HfTiGa8 (P4/nmm), (101) surface by ML-r²SCAN → work function φ 4.32 eV
monoclinic V₄P₂S₂₁ (C2, No. 5) by ML-r2SCAN+rVV10 → hole effective mass mh* 7.5 mₑ
Pm-3m ScPd3(110) on Pnma Ca3SiO(001) by ML-r2SCAN+rVV10 with HSE06 band edges (remark: this method failed a lab check) → electron injection barrier 0.76 eV
orthorhombic Hf₄CoPd₅Sn₄ (Cmc2₁, No. 36) by ML-r²SCAN → plasma frequency ωp 1.89 eV
orthorhombic Hf₃Co₂Pd₉ (Immm, No. 71) by ML-r²SCAN → shear modulus 67 GPa
bilayer Cr2Se by ML-r2SCAN+rVV10 (remark: this method failed a lab check) → reversible work of separation per unit interface area 0.413 J/m^2
AuIn₂ contact to GaN(0001̄) by ML-r²SCAN → interfacial energy 1.51 J/m^2
tetragonal F₂SiN₂ (P4₂/mbc, No. 135) by ML-r²SCAN → enthalpy of formation -1.90 eV per atom